Neither calculated nor measured, every value below is a machine-learned model's estimate of what the named method would find. Some random noise has been added.

Checked the estimated HSE06 binding energy (cost of moving the two defects far apart, all species neutral) for HfZrO4 containing one F atom in an interstitial position and a single Mg atom replacing Zr as nearest neighbours and got 0.7 eV.
Entry for a single Li interstitial and interstitial Ag side by side in crystalline InGaZnO4, with Ga and Zn ordered in rows (remark: all defects neutral): estimated HSE06 pairwise binding energy = about 0.37 eV.
When the Cu interstitial and a single Br atom replacing C side by side in 3C-SiC is treated with estimated HSE06, the neutral-state binding energy is 0.17 eV.
In this work, the pair dissociation energy (energy needed to split the neutral pair into isolated neutral defects) for a complex of the Ti_i defect and Pt at an interstitial site at nearest-neighbour separation in LaAlO3 (R-3c) at the estimated HSE06 level is 1.08 eV.
The short answer is that the estimated HSE06 pair binding energy (energy of the isolated neutral defects minus that of the neutral pair) for the 1NN complex of a single Mn interstitial with substitutional Ru on the Si site in hafnon, HfSiO4 is about 5.57 eV.
In the case of F substituting for Se and substitutional Au on the W site on neighbouring sites in bulk 2H-WSe2, the pair binding energy (neutral charge states, negative if unbound) from estimated HSE06 is 1.7 eV.
With the estimated HSE06 functional, the pairing energy (isolated neutral defects minus neutral pair, positive if bound) for a pair of adjacent defects in monolayer WS2 comprising an added Cl atom on top of the layer and substitutional Ba on the W site works out to 4.3 eV.
Question: For substitutional Na on the Ti site directly beside W substituting for Ti in TiO2 (I41/amd) (remark: all defects neutral), what is the defect-defect binding energy in estimated HSE06? Answer: 2.02 eV.
Note on Sb occupying one Zn site and one Au atom in place of a host Zn atom in adjacent positions in the ZnTe lattice: neutral-state binding energy with estimated HSE06 is 1.8 eV.
Modelling the H_i defect adjacent to one F atom in place of a host O atom in Hf0.5Zr0.5O2 in hafnia's polar orthorhombic form, with Hf and Zr in alternate (001) planes with estimated HSE06, one finds that the binding energy (energy released when two neutral defects form a neutral pair) is 0.6 eV.
What does estimated HSE06 give for the pair dissociation energy (energy needed to split the neutral pair into isolated neutral defects) of an extra Ru atom between lattice sites and N substituting for O side by side in wurtzite ZnO? 2.5 eV.
The defect-pair binding energy (all species neutral, positive for attraction) obtained with estimated HSE06 for the nearest-neighbour pair of H occupying one C site and Bi occupying one Si site in 3C-SiC is about 3.7 eV.
